monolayer PtS2 on PdTe2 by ML-r2SCAN+rVV10 with HSE06 band edges (remark: this method failed a lab check) → Schottky barrier height for electrons 0.74 eV
ZrCo on Ge(001) by ML-r2SCAN with HSE06 band edges (remark: this method failed a lab check) → Schottky barrier height for electrons 0.39 eV